Estimates from a network trained on simulations for known or invented materials (not simulated directly)

ML-r²SCAN run on NaLaCO4 (P4/nmm) finished: magnetization M = 0.000 μB per atom
ML-r²SCAN+rVV10 and r²SCAN run on Pb₂AgCl₅ (C2/c) finished: hole polaron binding energy = 120 meV
ML-r²SCAN+rVV10 shifted to the HSE06 gap run on BH₇BrCuN₂O₆ (Pnma) finished: refractive index nc at 589 nm = 1.69
ML-r²SCAN run on InMo2O7H (P2/c) finished: κL,min = 1.24 W/mK
ML-r²SCAN with HSE06 band edges run on Na on GaN(0001) (remark: this method failed a lab check) finished: p-type barrier height = 2.79 eV
ML-r²SCAN run on Pt₂Ni₂GaSrF₁₇ (C2), V_Ni⁰ center, nickel-rich environment finished: unrelaxed E_form = 7.0 eV
ML-r²SCAN+U and HSE06 run on NiBiLaRaO₆ (P2₁) finished: maximum squared thickness-shear coupling factor = 1.3 %
ML-r²SCAN+rVV10 run on Ba₄La₄GaGeIr (C2/m) finished: saturation magnetic polarisation Js = 0.026 T
ML-r²SCAN run on Ta₄CN₃ (P6̄m2) finished: optical absorption per unit volume of a small spherical particle in water between 400 and 700 nm = 10.6 μm²/μm³
ML-r²SCAN run on Ag2GaAlS4 (P-3m1) finished: maximum polar LO phonon wavenumber = 437 cm^-1
ML-HSE run on Sb₂Te₂Se (R3m) finished: estimated electronic band gap Eg with SOC included = 0.29 eV
ML-r²SCAN+U and HSE06 run on ZnN₂O₆ (Pa3̄) finished: intensity of the strongest IR band = 2875 km/mol
ML-r²SCAN+rVV10 shifted to the HSE06 gap run on SbTeH20C16 (P-1) finished: refractive index nc at 589 nm = 2.02
ML-r²SCAN+rVV10 run on ZnRhMg₂Ge₂ (P4̄m2) finished: mean atomic volume = 17.4 Å^3/atom
ML-r²SCAN+rVV10 with HSE06 band edges run on SrS(100) [Fm3̄m] with a CaTe(100) [Fm3̄m] overlayer finished: conduction-band offset (CaTe minus SrS) = -0.12 eV
ML-r²SCAN+U+rVV10 run on Os₃O₄ (Cmmm) finished: E(lowest non-FM order) − E(FM) = -9 meV per magnetic atom